Estimated by a model fitted to DFT

film of NbRh3 (111) [Pm-3m] on K2S (111) [Fm-3m] by ML-estimated r2SCAN+rVV10 (remark: this method failed a lab check: work of separation) => work of interfacial separation 0.9 J m-2
film of PdAs2 (110) [Pa-3] on TaB (010) [Cmcm] by ML-estimated r2SCAN+rVV10 => work of interfacial separation 3.6 J m-2
film of MoP (10-10) [P-6m2] on TaS2 (0001) [P63/mmc] by ML-estimated r2SCAN+rVV10 => work of interfacial separation 0.6 J m-2
film of CaZnF4 (001) [I41/a] on KBrO3 (11-20) [R3m] by ML-estimated r2SCAN+rVV10 => work of interfacial separation 0.6 J m-2
film of Ti5Se4 (110) [I4/m] on AgInS2 (110) [I-42d] by ML-estimated r2SCAN+rVV10 (remark: this method failed a lab check: work of separation) => work of interfacial separation 1 J m-2
film of Cu (100) [Fm-3m] on ScNi2 (100) [Fd-3m] by ML-estimated r2SCAN+rVV10 => work of interfacial separation 3.8 J m-2
film of 4H SiC (10-10) on Y3TaO7 (100) [C2221] by ML-estimated r2SCAN+rVV10 => work of interfacial separation 2.5 J m-2
film of PdHg (101) [P4/mmm] on Ag4SiO4 (101) [P42/n] by ML-estimated r2SCAN+rVV10 (remark: this method failed a lab check: work of separation) => work of interfacial separation 1.4 J m-2
film of Au (111) [Fm-3m] on CdP2 (010) [Pna21] by ML-estimated r2SCAN+rVV10 (remark: this method failed a lab check: work of separation) => work of interfacial separation 1 J m-2
P63/mmc Zr3Al3C5(0001) on Pm-3m TiRu(110) by ML-estimated r2SCAN+rVV10 => work of interfacial separation 3.3 J m-2
film of Ca2Si (011) [Pnma] on Ba3SiO5 (112) [I4/mcm] by ML-estimated r2SCAN+rVV10 => work of interfacial separation 1.6 J m-2
film of Ni (111) [Fm-3m] on GaN (110) [F-43m] by ML-estimated r2SCAN+rVV10 (remark: this method failed a lab check: work of separation) => work of interfacial separation 2.3 J m-2
Ti (0001) on BeO (10−10) (wurtzite type) by ML-estimated r2SCAN+rVV10 (remark: this method failed a lab check: a work of adhesion's change between two substrates) => work of separation (WoS) 1.3 J m-2
film of PtTe2 (0001) [P-3m1] on NbAs2 (20-1) [C2/m] by ML-estimated r2SCAN+rVV10 => work of interfacial separation 0.7 J m-2
film of Ta2Se3 (10-1) [P21/m] on Mg3P2 (110) [Ia-3] by ML-estimated r2SCAN+rVV10 (remark: this method failed a lab check: work of separation) => work of interfacial separation 0.5 J m-2
film of Pt3Si (110) [C2/m] on Cu3Sn (100) [Pmmn] by ML-estimated r2SCAN+rVV10 => work of interfacial separation 3 J m-2